Surrogate-model predictions

* Ta$_3$AlC$_2$(0001)/TlSe(100) junction: ML-predicted r²SCAN+rVV10 (remark: this method failed a lab check: work of separation) work of separation W$_{sep}$ 2.4 J/m²
* P63/mmc Ti(10-11) on Cmcm LaRh(010): ML-predicted r²SCAN+rVV10 work of separation W$_{sep}$ 2.8 J/m²
* Fm-3m Ag(111) on Pm-3m HoHg(100): ML-predicted r²SCAN+rVV10 work of separation W$_{sep}$ 2.3 J/m²
* CoB(001)/β-W(100) junction: ML-predicted r²SCAN+rVV10 work of separation W$_{sep}$ 5.4 J/m²
* CaNb$_2$O$_4$(100)/CoCr$_2$O$_4$(100) junction: ML-predicted r²SCAN+rVV10 work of separation W$_{sep}$ 2 J/m²
* PtCoO$_2$(01$\bar{1}$2)/Ti$_2$N(210) junction: ML-predicted r²SCAN+rVV10 work of separation W$_{sep}$ 4 J/m²
* Hf$_2$Ge(211)/NiGe(101) junction: ML-predicted r²SCAN+rVV10 work of separation W$_{sep}$ 3.5 J/m²
* bcc W(111)/Pt$_2$Si(100) junction: ML-predicted r²SCAN+rVV10 work of separation W$_{sep}$ 4.3 J/m²